Estimates, from a fitted model

# ML-estimated band gap [eV]; ML-estimated formation enthalpy [eV per atom]
Fe0.48Rh1.46In0.054Tb0.006O3: 1.17, -1.2
CsPb2Br1.23Cl3.77: 4.21, -1.5
SrNiSO: 1.03, -1.8
ZrW1.9Mo0.1O8: 3.92, -2.6
NbAgS2O7: 3.01, -1.6
Cd0.99Bi0.01O: 2.47, -1.3
Ba2Ag2ZrSe5: 1.28, -1.5
Dy2Mo1.7Ru0.3O7 (Fd-3m, no. 227): 0.63, -2.9
As2Se0.9S2.1: 2.10, -0.18
LiYb(AsS3)2: 1.60, -0.9
LiLa(InN2)2: 1.53, -0.56
Cu3NdP3O12: 2.77, -2.3
Ga0.96Al0.04S: 2.59, -1.1
Pnma Sb1.9Bi0.1S3: 1.57, -0.28
Sn0.85Ge0.15Se2: 1.57, -0.40
RhO6: 1.38, -0.25